| Compound | Symmetry | System | Functional | ΔM_net [Bohr magnetons] |
|---|---|---|---|---|
| AlRh₂Si₂ | P4/mbm, No. 127 | neutral vacancy on the Si sublattice (V_Si), Si-rich chemical potentials | ML-r2SCAN | -0.01 |